Learned estimates of DFT results for materials that may not exist.

* stack with Ce oxide between amorphous SiO2 and amorphous HfO2 at a coverage of 3.6×10¹⁴ cations/cm²: ML-r2SCAN (remark: a learned potential made the glass; this method failed a lab check; the HfO2 is largely crystalline) threshold shift -0.486 V
* TaNb6Ga3S14 in R-3m: ML-r2SCAN+rVV10 energy of formation -1.13 eV per atom
* Zn7BeSe8 in F-43m: ML-r2SCAN+rVV10 hole mass 0.71 m_e
* K5AgSn3Br12 in P1: ML-HSEsol energy of formation -1.27 eV per atom
* a-CoHfMo (atomic ratio Co:Hf:Mo = 62:27:11): ML-r2SCAN (remark: a learned potential made the glass) density 11.38 g/cm³
* melt-quenched amorphous Si24.8Hf8.1B5.8O34.9N26.4: ML-r2SCAN+rVV10 (remark: a learned potential made the glass) formation energy -2.17 eV/atom
* Ba3GaF9 in Pnma, F vacancy: ML-r2SCAN with HSE06 band edges (remark: further charges may be stable) transition level above valence band (0/-1) 7.00 eV
* R-3m Bi2Te3(0001) on P-3m1 MgO2H2(0001), fit 2: ML-r2SCAN+rVV10 with HSE06 band edges valence offset (film less substrate) 0.44 eV
* La0.9Lu0.1O0.91N0.39/Si interface: ML-r2SCAN with hybrid band edges (remark: a learned potential made the glass; this method failed a lab check) electron barrier 0.76 eV
* Ca4P6O19 in P-1, carbon on the oxygen site (C_O): ML-DD-RSH-CAM (remark: further charges may be stable) transition level above valence band (0/-1) 4.75 eV
* La2Ti2O7 in Cmc21, La and Ti on each other's sites, charge: 0: ML-r2SCAN energy to exchange two nearby atoms 3.35 eV
* melt-quenched amorphous Si16.7Ta14.2O69: ML-r2SCAN (remark: a learned potential made the glass) estimated gap with tail states 4.02 eV
* SrLa2Mn3O9 in P-3c1: ML-r2SCAN+U estimated band gap 0.00 eV
* amorphous La49Nb45Sr6 oxide: ML-r2SCAN+rVV10 (remark: a learned potential made the glass) formation energy -3.37 eV/atom
* In2Ga3Al5 in Pc: ML-r2SCAN estimated band gap 0.00 eV
* V2Nb17(0001) slab in R-3m: ML-r2SCAN+rVV10 surface energy 2.65 J/m²
* amorphous Li51As12Sb4Te33: ML-r2SCAN (remark: a learned potential made the glass) static dielectric constant 16.2
* melt-quenched amorphous Zn16.3Ba16.3Ga14O53.5: ML-r2SCAN with HSE06's shift (remark: a learned potential made the glass; this method failed a lab check) estimated Tauc gap 3.36 eV
* CrHfNbO6 in Fddd: ML-r2SCAN+U shear modulus 105 GPa
* LiMgCdAlTe4 in I-4, nitrogen on the tellurium site (N_Te): ML-r2SCAN with HSE06 band edges (remark: further charges may be stable) transition level above valence band (0/-1) 0.36 eV
* Sr10Np2Mn2GaGe8 in P4mm, (110) surface: ML-r2SCAN surface energy 0.70 J/m²
* Cs3Cu2FeO6 in C2/m: ML-r2SCAN+U shear modulus 23.0 GPa
* Co2PdSe4 in C2/m: ML-r2SCAN bulk modulus 91 GPa
* La3CuSiSe7 in P63, strontium on the lanthanum site (Sr_La), defect formation energy minimized over growth conditions: ML-r2SCAN+rVV10 with HSE06 band edges (remark: further charges may be stable) formation energy with Fermi level in mid gap -0.08 eV
* La2BiAs in P63/mmc: ML-r2SCAN+rVV10 plasma frequency 1.00 eV
* In0.1875Al0.125Ga0.6875As/Al0.4375Ga0.5625As0.5P0.5 interface, (001) orientation, at the in-plane lattice constant of AlP: ML-HSE06 + SOC (remark: this method failed a lab check) hole barrier from the first layer into the second 0.60 eV
* Cs6SnSe4 in P63mc: ML-r2SCAN+rVV10 hole mass 3.8 m_e
* Y4Sc2Fe3BRh2C3 in P-42m: ML-r2SCAN plasma frequency 1.88 eV
* ZrSe3 monolayer in contact with Td-WTe2: ML-r2SCAN+rVV10 with HSE06 band edges (remark: this method failed a lab check) electron barrier 0.39 eV
* HfPtZn2(010) slab in Cmcm: an ML model of the study of adsorption in HSE06+D4 (starting from r2SCAN+rVV10's structures) adsorption energy of O by HSE06+D4 -0.36 eV
* amorphous As33Ge24Te43: ML-r2SCAN with HSE06's shift (remark: a learned potential made the glass; this method failed a lab check) estimated Tauc gap 0.62 eV
* Mo3Rh5 in Amm2, (010) surface: ML-r2SCAN surface energy 2.64 J/m²